| Crystal | Theory | Remark | Separation work [J/m²] |
|---|---|---|---|
| two-layer CoOTe2 slab | ML-r2SCAN+rVV10 | this method failed a lab check | 0.430 |
| two-layer NbOsSe4 slab | ML-r2SCAN+rVV10 | this method failed a lab check | 0.366 |
| bilayer AgTeBr | ML-r2SCAN+rVV10 | this method failed a lab check | 0.312 |
| two-layer CuPSe4 slab | ML-r2SCAN+rVV10 | this method failed a lab check | 0.270 |
| two-layer NiCl2O8 slab | ML-r2SCAN+rVV10 | this method failed a lab check | 0.186 |
| two-layer Nb3SiSe8 slab | ML-r2SCAN+rVV10 | this method failed a lab check | 0.341 |
| two-layer AlGeTe3 slab | ML-r2SCAN+rVV10 | this method failed a lab check | 0.249 |
| two-layer SrIn2O4 slab | ML-r2SCAN+rVV10 | this method failed a lab check | 0.406 |
| two-layer SP2 slab | ML-r2SCAN+rVV10 | this method failed a lab check | 0.283 |
| two-layer VBr4 slab | ML-r2SCAN+rVV10 | this method failed a lab check | 0.210 |
| two-layer KF(H2O)2 slab | ML-r2SCAN+rVV10 | this method failed a lab check | 0.563 |
| two-layer LiTa2S4 slab | ML-r2SCAN+rVV10 | this method failed a lab check | 0.395 |